A fitted model's guesses (not simulated directly):

Formula & Symmetry & Theory & Remark & Result \\
\hline
Cu2TeS3 & P21/c & ML-DFT (r2SCAN) & - & hole effective mass 1.2 m_0 \\
film of Hf5Si3 on silicon(001) & - & ML-r2SCAN with HSE06 band edges & this method failed a lab check & n-type barrier height 0.3 eV \\